* YCoNi in Imma, (121) surface: ML-r2SCAN E_surf 1.6 J m⁻²
* TiLaPSe6 in R3: ML-r2SCAN compression modulus 23 GPa
* junction between In0.25Ga0.75As and In0.125Al0.125Ga0.75As, coherently strained to (001)-oriented GaAs: ML-HSE06 + spin-orbit coupling (remark: this method failed a lab check) conduction band offset Ec(In0.125Al0.125Ga0.75As) − Ec(In0.25Ga0.75As) 0.2 eV
* SiGe3 channel with an a-GeO2 dielectric: ML-r2SCAN with hybrid band edges (remark: a learned potential made the glass; this method failed a lab check) conduction band discontinuity (GeO2 relative to SiGe3) 1.1 eV
* melt-quenched amorphous tin phosphorus zinc gallium oxide (P/(Sn+P+Zn+Ga) = 0.31, Zn/(Sn+P+Zn+Ga) = 0.23, Ga/(Sn+P+Zn+Ga) = 0.14): ML-r2SCAN+rVV10 (remark: a learned potential made the glass) formation energy per atom (E_form) -2.0 eV/atom
* strontium tin chloride (SrSnCl4) in #12: ML-r2SCAN+rVV10 average lattice thermal conductivity κL at 300 K without isotope scattering (Boltzmann transport equation, r2SCAN) 1.0 W/m-K
* C4H8Br2CdN8 in #14: ML-HSE06 estimated bandgap 5.0 eV
* ordered Ba0.2Sr0.8O in #12: ML-r2SCAN hole eff. mass 1.7 m_0
* Sr2Bi2Te2Mo3O22 in #9, 300 K: ML-r2SCAN lattice contribution to thermal conductivity in the isotopically pure limit 1.0 W/m-K
* radium strontium oxide (RaSr3O4) in #65: ML-HSE06 ε∞ 3.5
* barium indium phosphide (BaIn2P2) in #194, 300 K: ML-r2SCAN+rVV10 lattice contribution to thermal conductivity in the isotopically pure limit 7 W/m-K
* Cd4ZnRb2TeO9 in #215: ML-r2SCAN ε∞ 4.0
* Be(0001)–TiN(110) (rock salt type) interface: ML-r2SCAN+rVV10 (remark: this method failed a lab check) W_sep 2.9 J m⁻²
* InGaP2(100) [P-4m2] [zincblende (110)] on Bi2TeO6(010) [Cmce]: ML-r2SCAN+rVV10 (remark: this method failed a lab check) W_sep 1.7 J m⁻²
* Cu2PIrAu2O8 in #141, (101) surface: ML-r2SCAN E_surf 0.7 J m⁻²
* AgInO2(01-12) [R-3m] with a RuB2(110) [Pmmn] overlayer: ML-r2SCAN+rVV10 with HSE06 band edges (remark: this method failed a lab check) Ec − EF at the interface -0.1 eV